1. triclinic Mg4Sb4Se3S3O4 (No. 2), (010) slab, from the bulk band edges: ML-r2SCAN+rVV10 E_vac − E_VBM 5.15 eV
2. cubic Na3VSe4 (No. 217), (110) slab, from the bulk band edges: ML-hybrid DFT (HSE06) E_vac − E_VBM 4.86 eV